Surrogate-model predictions for real and hypothetical materials (not calculations):

amorphous Y0.9Si0.1O1.55 on InP
functional: ML-r2SCAN with hybrid band edges
remark: a learned potential made the glass; this method failed a lab check
conduction-band edge of Y0.9Si0.1O1.55 above that of InP: 2.57 eV

ScTiMnRh (P4/mmm)
functional: ML-r2SCAN
shear elastic modulus: 52 GPa